# Properties predicted by machine learning for materials that may not exist (not simulated directly)

ML-r²SCAN+rVV10 run on germanium disulfide [P63/mmc, #194] finished: average linear thermal expansivity at T = 300 K = 12.8 ppm/K